Estimates, from a fitted model

The ML-estimated highest phonon frequency of CuSe₂Br is 232 cm⁻¹ at ambient temperature.
Actually the ML-estimated highest phonon frequency of BaS₈O₄ is 754 cm^-1.
Co₂Na₃C₄O₁₂F has an ML-estimated highest phonon frequency ω_max of 203 meV at room temperature.
AlNiF₅ (RT): ML-estimated highest optical mode frequency = 670 cm^-1
We study SnB₄S₇, whose ML-estimated highest phonon frequency is 914 cm⁻¹.